Properties predicted by machine learning for known or invented materials (not simulated directly)

With ML-r2SCAN, we obtain for Cs2GaAlS4 in I-4 a vibrational Helmholtz free energy at 298 K of -25 meV atom⁻¹.
Calculations on Sr2Al4S9 in Fddd with ML-r2SCAN yield an average LO phonon energy of 29.8 meV.
Calculations on CaCu7Ni2Ir3Pt6 in I4/mmm with ML-r2SCAN yield an imaginary part of the interband dielectric function at 0.75 eV of 80.
Calculations on LiVRuGe in F-43m with ML-r2SCAN yield a longitudinal sound velocity vL of 6.22 km/s.
With ML-r2SCAN, we obtain for DyRhGa in Pnma a cell volume per atom of 18.7 A^3/atom.
Calculations on Sr2CuSb2 in C2/m with ML-r2SCAN+rVV10 yield a reflectivity for light of wavelength 450 nm of 43.2 %.
Calculations on LaNiMnAl2 in P4/nmm with ML-r2SCAN yield a largest intraband plasma frequency of 3.06 eV.
With ML-r2SCAN, we obtain for La3HfPt4 in Pmma an imaginary part of the interband dielectric function at 0.5 eV of 67.
With ML-r2SCAN, we obtain for Ni3Cu4 in I4/mmm a maximum on-site magnetic moment of 0.61 Bohr magnetons.
Calculations on Y2Ta3AgNi4 in P-4m2 with ML-r2SCAN yield a CIELAB lightness of 76.9.
With ML-r2SCAN with HSE06 band edges, we obtain for a Ga-on-Zn antisite defect in Zn7Ga14Si4Ge9As29 in P-1 (remark: further charges may be stable) a donor ionization energy (+1/0) of 0.04 eV.
With ML-r2SCAN, we obtain for a neutral Se vacancy defect in ZnGeSe3 in C222_1 a change in net spin moment caused by a single vacancy of 0.000 Bohr magnetons.